Rough figures, taken from calculations and perturbed at random

With approximate HSE06 hybrid DFT, we obtain for In on Ga's site next to interstitial N in wurtzite GaN (P63mc) (remark: In_Ga–N_i(-1) is lower with its parts further apart) a binding energy (positive if they attract) (In_Ga(0) + N_i(-1) → In_Ga–N_i(-1)) of 0.13 eV.
Calculations on the Al–S complex (Al(Si)–S(O)) in alpha-quartz SiO2 (#154) with approximate HSE06 hybrid DFT (remark: Al_Si–S_O(+3) may not be converged) yield a transition level above valence band (+3/+2) of 0.88 eV.
Calculations on Ti on Hf's site next to Zr on Hf's site in monoclinic HfO2 (P21/c) with approximate HSE06 hybrid DFT yield a binding energy (positive if they attract) (between neutral defects) of -0.06 eV.